The numbers that follow are not calculations or measurements: all are machine-learned estimates of what the specified method would give. Some random noise has been added.

When the complex formed when an extra Al atom between lattice sites joins a vacant site bordered by four N in substitutional positions in α-Ge is treated with ML-predicted DFT-HSE06, the trap binding energy (last interstitial only, all species neutral, positive if trapped) is 2.37 eV.
For the complex binding energy (neutral defects, positive means attraction) of gold replacing germanium next to selenium replacing silicon (Au_Ge–Se_Si) in zinc-blende Si₀.₅Ge₀.₅ (ordered arrangement of the alloy atoms), ML-predicted DFT-HSE06 yields 1.79 eV.
If ML-predicted DFT-r2SCAN is used for one Cu atom in an interstitial position at the junction of TaN (rock salt) and Si(111) (remark: an idealized interface), the resulting segregation energy (dopant energy at the best interface site minus that inside the semiconductor) is about -1.05 eV.
The ML-predicted DFT-HSE06 binding energy (cost of moving the two defects far apart, all species neutral) for the nearest-neighbour configuration of a single Mn adatom and the W-on-Te substitution in 1L-MoTe2 is about 1.74 eV.
